Surrogate-model predictions

Q: What does estimated r2SCAN+rVV10 give for hexagonal Ti2GaC (0001)/tetragonal Cu2HgSiTe4 (103) (remark: this method failed a lab check: work of separation)?
A: The work of separation is 3.08 J m-2.

Q: What does estimated r2SCAN+rVV10 give for tetragonal WB (112)/hexagonal Pt2Ge (10-10)?
A: The work of separation is 3.61 J m-2.